Surrogate-model predictions

[ML-predicted r²SCAN+rVV10] P63/mmc Ru2B3(10-12) on Pmmn Ag3Sn(001): work of separation (WoS) = 2.79 J/m2
[ML-predicted r²SCAN+rVV10] B27-TiB(210) deposited on orthorhombic Au2O3(110) (remark: this method failed a lab check: work of separation): work of separation (WoS) = 5.86 J/m2
[ML-predicted r²SCAN+rVV10] body-centered tetragonal In(101) deposited on cubic Mg2Ge(111) (remark: this method failed a lab check: work of separation): work of separation (WoS) = 0.89 J/m2
[ML-predicted r²SCAN+rVV10] Fd-3m HfMo2(100) on I4/mmm VNi3(001): work of separation (WoS) = 4.84 J/m2
[ML-predicted r²SCAN+rVV10] rutile RuO2(101) deposited on hexagonal Sr(10-11): work of separation (WoS) = 2.9 J/m2
[ML-predicted r²SCAN+rVV10] tetragonal CuAl2(101) deposited on rhombohedral Ti5Al2C3(0001): work of separation (WoS) = 3.58 J/m2
[ML-predicted r²SCAN+rVV10] rhombohedral CdCN2(01-12) deposited on cubic PbSe(110): work of separation (WoS) = 0.49 J/m2
[ML-predicted r²SCAN+rVV10] cubic Nb3Ge(110) deposited on orthorhombic Cu2SnTe3(010): work of separation (WoS) = 3.1 J/m2
[ML-predicted r²SCAN+rVV10] hexagonal V2AlC(0001) deposited on trigonal HfSe2(0001) (remark: this method failed a lab check: work of separation): work of separation (WoS) = 1.68 J/m2
[ML-predicted r²SCAN+rVV10] hexagonal YCu5(10-10) deposited on orthorhombic NbB(010): work of separation (WoS) = 3.89 J/m2
[ML-predicted r²SCAN+rVV10] β-WP2(111) deposited on cubic LiZn(111): work of separation (WoS) = 1.77 J/m2
[ML-predicted r²SCAN+rVV10] Pm-3m BaZrO3(100) on Pnma CuSbS2(001): work of separation (WoS) = 0.72 J/m2
[ML-predicted r²SCAN+rVV10] L12 ScRh3(111) deposited on cubic Ir(111): work of separation (WoS) = 5.33 J/m2
[ML-predicted r²SCAN+rVV10] Pd(001) coating on Mo2C(101) (remark: this method has passed no lab check, and failed one on pairs that react): interfacial cleavage energy = 4.04 J/m2
[ML-predicted r²SCAN+rVV10] orthorhombic Mo2C(101) deposited on fluorite ThO2(111) (remark: this method failed a lab check: work of separation): work of separation (WoS) = 1.78 J/m2
[ML-predicted r²SCAN+rVV10] tetragonal TiAlN2(001) [rock salt (100)] deposited on cubic Ge(111) (remark: this method failed a lab check: work of separation): work of separation (WoS) = 1.99 J/m2
[ML-predicted r²SCAN+rVV10] rutile IrO2(101) deposited on perovskite CaSnO3(010) (remark: this method failed a lab check: work of separation): work of separation (WoS) = 1.71 J/m2
[ML-predicted r²SCAN+rVV10] cubic Ta3Al2C(100) deposited on bcc Nb(100): work of separation (WoS) = 4.58 J/m2
[ML-predicted r²SCAN+rVV10] Ag(111) coating on Si-terminated Mo3Si(110) (remark: this method has passed no lab check, and failed one on pairs that react): interfacial cleavage energy = 2.3 J/m2
[ML-predicted r²SCAN+rVV10] cubic FeNi3(100) deposited on trigonal Ti2O(0001): work of separation (WoS) = 6.28 J/m2
[ML-predicted r²SCAN+rVV10] hexagonal AuSn(10-10) deposited on rhombohedral PdCoO2(01-15): work of separation (WoS) = 2.11 J/m2
[ML-predicted r²SCAN+rVV10] hexagonal TiB2(10-11) deposited on rhombohedral Bi4Se3(0001): work of separation (WoS) = 1.31 J/m2
[ML-predicted r²SCAN+rVV10] hexagonal NbSi2(10-10) deposited on C15 MgCu2(100): work of separation (WoS) = 3.18 J/m2
[ML-predicted r²SCAN+rVV10] rhombohedral MoS2(0001) deposited on hexagonal CdSe(0001)B: work of separation (WoS) = 0.31 J/m2